compound & symmetry & system & theory & remark & result \\
\hline
ordered MgSe$_{0.75}$S$_{0.25}$ & No. 160 & - & ML-r2SCAN+rVV10 & without LO-TO splitting & maximum zone-center phonon frequency (no LO-TO splitting) 354 cm-1 \\
Ni3AlSi5 & C2/c & (100) surface & an ML model of the study of adsorption in HSE06 (starting from r2SCAN's structures) & - & E$_{ads}$(H) from HSE06 -0.4 eV \\